Task: estimate the ML-r2SCAN+rVV10 result for amorphous 57ZnO–22WO3–21SiO2 (mol%) (remark: a learned potential made the glass).
Answer: formation energy -2.13 eV per atom

Q: What does ML-r2SCAN+rVV10 give for a-Ge11S74Te15 (remark: a learned potential made the glass)?
A: The formation energy is 0.00 eV per atom.

Q: What does ML-r2SCAN+rVV10 give for amorphous 61.5TiO2–31.8SiO2–2.6Sc2O3–4.1WO3 (mol%) (remark: a learned potential made the glass)?
A: The formation energy is -3.14 eV per atom.

Task: estimate the ML-r2SCAN+rVV10 result for amorphous 67.4HfO2–22.8TiO2–3.6Al2O3–6.2ZrO2 (mol%) (remark: a learned potential made the glass).
Answer: formation energy -3.61 eV per atom

Q: What does ML-r2SCAN+rVV10 give for amorphous Zr15Se40Hf45 (remark: a learned potential made the glass)?
A: The formation energy is -1.01 eV per atom.

Q: What does ML-r2SCAN+rVV10 give for a-W0.67Si0.18Zr0.15O1.068N1.068 (remark: a learned potential made the glass)?
A: The formation energy is -1.68 eV per atom.

Q: What does ML-r2SCAN+rVV10 give for a-Sb24Se39S37 (remark: a learned potential made the glass)?
A: The formation energy is -0.04 eV per atom.

Q: What does ML-r2SCAN+rVV10 give for amorphous 65.1GeO2–11.4P2O5–20.6TeO2–2.9Ta2O5 (mol%) (remark: a learned potential made the glass)?
A: The formation energy is -1.80 eV per atom.

Q: What does ML-r2SCAN+rVV10 give for a-Al58As11S31 (remark: a learned potential made the glass)?
A: The formation energy is -0.65 eV per atom.

Task: estimate the ML-r2SCAN+rVV10 result for a-La0.91Hf0.09O0.633N0.608 (remark: a learned potential made the glass).
Answer: formation energy -2.51 eV per atom

Task: estimate the ML-r2SCAN+rVV10 result for amorphous Bi46Ta40In14 oxide (remark: a learned potential made the glass).
Answer: formation energy -2.25 eV per atom

Task: estimate the ML-r2SCAN+rVV10 result for amorphous Zr42Bi31Si27 oxide (remark: a learned potential made the glass).
Answer: formation energy -2.82 eV per atom

Task: estimate the ML-r2SCAN+rVV10 result for amorphous 56.5ZrO2–34.8HfO2–8.7La2O3 (mol%) (remark: a learned potential made the glass).
Answer: formation energy -3.72 eV per atom

Q: What does ML-r2SCAN+rVV10 give for amorphous Si50Zr31Ge19 oxide (remark: a learned potential made the glass)?
A: The formation energy is -2.91 eV per atom.

Task: estimate the ML-r2SCAN+rVV10 result for a-C58Si42 (ρ = 2.469 g/cm³) (remark: a learned potential made the glass).
Answer: formation energy 0.40 eV per atom

Q: What does ML-r2SCAN+rVV10 give for amorphous C28B72 at 2.501 g/cm³ (remark: a learned potential made the glass)?
A: The formation energy is 0.29 eV per atom.

Task: estimate the ML-r2SCAN+rVV10 result for amorphous 52Al2O3–48In2O3 (mol%) (remark: a learned potential made the glass).
Answer: formation energy -2.51 eV per atom

Q: What does ML-r2SCAN+rVV10 give for amorphous 31.7B2O3–52.4WO3–6.2La2O3–9.7CaO (mol%) (remark: a learned potential made the glass)?
A: The formation energy is -2.53 eV per atom.

Task: estimate the ML-r2SCAN+rVV10 result for amorphous Zn70Ge19Se11 oxide (remark: a learned potential made the glass).
Answer: formation energy -1.65 eV per atom

Q: What does ML-r2SCAN+rVV10 give for a-Zr12In7Te81 (remark: a learned potential made the glass)?
A: The formation energy is -0.17 eV per atom.

Q: What does ML-r2SCAN+rVV10 give for amorphous 85.2Ga2O3–14.8MgO (mol%) (remark: a learned potential made the glass)?
A: The formation energy is -2.07 eV per atom.

Task: estimate the ML-r2SCAN+rVV10 result for amorphous 29.9Al2O3–48.1TiO2–22.1ZrO2 (mol%) (remark: a learned potential made the glass).
Answer: formation energy -3.33 eV per atom

Q: What does ML-DFT (r2SCAN) give for amorphous Ta58Y42 (remark: a learned potential made the glass)?
A: The formation energy is 0.28 eV per atom.

Q: What does ML-r2SCAN+rVV10 give for amorphous 46Al2O3–39.4SiO2–14.6HfO2 (mol%) (remark: a learned potential made the glass)?
A: The formation energy is -3.18 eV per atom.

Task: estimate the ML-r2SCAN+rVV10 result for amorphous H41Si21C26N12 at 2.340 g/cm³ (remark: a learned potential made the glass).
Answer: formation energy -0.21 eV per atom

Q: What does ML-DFT (r2SCAN) give for a-Fe29Cu28B18Si25 (remark: a learned potential made the glass)?
A: The formation energy is 0.04 eV per atom.

Task: estimate the ML-r2SCAN+rVV10 result for a-Si70N30 (ρ = 2.443 g/cm³) (remark: a learned potential made the glass).
Answer: formation energy -0.37 eV per atom

Task: estimate the ML-r2SCAN+rVV10 result for amorphous 29.6Al2O3–51.9HfO2–18.5Y2O3 (mol%) (remark: a learned potential made the glass).
Answer: formation energy -3.59 eV per atom

Q: What does ML-r2SCAN+rVV10 give for amorphous 75.3ZnO–21.6ZrO2–3.1In2O3 (mol%) (remark: a learned potential made the glass)?
A: The formation energy is -2.13 eV per atom.

Task: estimate the ML-DFT (r2SCAN) result for amorphous Mo35Al53Fe8Ta4 alloy (remark: a learned potential made the glass).
Answer: formation energy -0.01 eV per atom

Task: estimate the ML-DFT (r2SCAN) result for amorphous Ni68La14Ir18 alloy (remark: a learned potential made the glass).
Answer: formation energy -0.08 eV per atom

Task: estimate the ML-DFT (r2SCAN) result for a-Si80Ni20 (remark: a learned potential made the glass).
Answer: formation energy 0.14 eV per atom